{"compound": "amorphous SiO2–SrO–TiO2–Ta2O5 (62.6 mol% SiO2, 28.7 mol% SrO, 6.2 mol% TiO2, 2.6 mol% Ta2O5)", "method": "ML-DFT-HSE06", "remark": "a learned potential made the glass", "estimated gap with tail states [eV]": 4.78}
{"compound": "glassy SiAlYOxNy (Si:Al:Y = 66:19:15, O:N = 95:5)", "method": "ML-DFT-r2SCAN", "remark": "a learned potential made the glass", "estimated gap with tail states [eV]": 4.22}
{"compound": "amorphous Mg38Al31Si21Ti10 oxide", "method": "ML-DFT-HSE06", "remark": "a learned potential made the glass", "estimated gap with tail states [eV]": 4.73}
{"compound": "amorphous S45Se31Ge24", "method": "ML-r2SCAN+D3", "remark": "a learned potential made the glass", "estimated band gap excluding tail states [eV]": 2.13}
{"compound": "amorphous Se56As24Te20", "method": "ML-DFT-HSE06", "remark": "a learned potential made the glass", "estimated band gap excluding tail states [eV]": 1.80}
{"compound": "amorphous Si82Ti12Ta6 oxynitride with 6% N", "method": "ML-DFT-r2SCAN", "remark": "a learned potential made the glass", "estimated gap with tail states [eV]": 2.80}
{"compound": "amorphous Si0.91Al0.09O1.68N0.19", "method": "ML-DFT-HSE06", "remark": "a learned potential made the glass", "estimated gap with tail states [eV]": 5.38}
{"compound": "amorphous Se34N23Te22Ge15Si6", "method": "ML-r2SCAN+D3", "remark": "a learned potential made the glass", "estimated band gap excluding tail states [eV]": 1.41}
{"compound": "amorphous Se45Si39S10Ge6", "method": "ML-r2SCAN+D3", "remark": "a learned potential made the glass", "estimated band gap excluding tail states [eV]": 2.05}
{"compound": "amorphous Ge28Te28Si22Sb14Se8", "method": "ML-DFT-HSE06", "remark": "a learned potential made the glass", "estimated band gap excluding tail states [eV]": 1.43}
{"compound": "amorphous Se82Ge13Te5", "method": "ML-r2SCAN+D3", "remark": "a learned potential made the glass", "estimated band gap excluding tail states [eV]": 1.61}
{"compound": "amorphous S42Se41Ge17", "method": "ML-r2SCAN+D3", "remark": "a learned potential made the glass", "estimated band gap excluding tail states [eV]": 2.04}